Properties predicted by machine learning for materials that may not exist (not simulated directly).

Calculations on As27S73 glass (at.%) with an ML model of a learned potential yield a density ρ of 2.63 g cm⁻³.
Calculations on Ge17Te9Se66S8 glass (at.%) with an ML model of a learned potential yield a density ρ of 4.04 g cm⁻³.
With an ML model of a learned potential, we obtain for As18S82 glass (at.%) a density ρ of 2.40 g cm⁻³.
Calculations on Si0.41Ta0.37Mg0.13Y0.09O1.2N0.54 glass with an ML model of a learned potential yield a density ρ of 5.25 g cm⁻³.
Calculations on amorphous Sb43S50Te7 with an ML model of a learned potential yield a density ρ of 4.43 g cm⁻³.
With an ML model of a learned potential, we obtain for Ta0.54Al0.46O1.89N0.1 glass a density ρ of 5.65 g cm⁻³.
With an ML model of a learned potential, we obtain for Al0.45Sr0.25Si0.24Sc0.06O1.36N0.09 glass a density ρ of 3.27 g cm⁻³.
Calculations on SiO2–Al2O3–Y2O3 glass (81 mol% SiO2, 15.5 mol% Al2O3, 3.6 mol% Y2O3) with an ML model of a learned potential yield a density ρ of 2.47 g cm⁻³.
Calculations on amorphous Ge38Si13Se29Te20 with an ML model of a learned potential yield a density ρ of 4.48 g cm⁻³.
With an ML model of a learned potential, we obtain for Si0.7Al0.3O1.3N0.37 glass a density ρ of 2.58 g cm⁻³.
Calculations on SiO2–TiO2 glass (80 mol% SiO2, 20 mol% TiO2) with an ML model of a learned potential yield a density ρ of 2.36 g cm⁻³.
With an ML model of a learned potential, we obtain for amorphous As39Sb24Se37 a density ρ of 4.92 g cm⁻³.
Calculations on amorphous Si69Cu31 oxide with an ML model of a learned potential yield a density ρ of 2.57 g cm⁻³.
With an ML model of a learned potential, we obtain for In2O3–SiO2–Y2O3 glass (68.1 mol% In2O3, 27.6 mol% SiO2, 4.3 mol% Y2O3) a density ρ of 4.65 g cm⁻³.
With an ML model of a learned potential, we obtain for Si10Sb4Te59Se27 glass (at.%) a density ρ of 4.97 g cm⁻³.
Calculations on Al2O3–Ta2O5–SiO2–TiO2 glass (57.9 mol% Al2O3, 17.5 mol% Ta2O5, 19.3 mol% SiO2, 5.3 mol% TiO2) with an ML model of a learned potential yield a density ρ of 4.07 g cm⁻³.